rhombohedral BiI₃(0001)/tetragonal AgGaSe₂(110) heterostructure by ML-r2SCAN+rVV10 with HSE06 band edges -> valence-band edge of BiI₃ above that of AgGaSe₂ -0.8 eV
monoclinic RuLa₄N (C2/m), (010) facet by ML-r2SCAN+rVV10 -> work function Φ 2.7 eV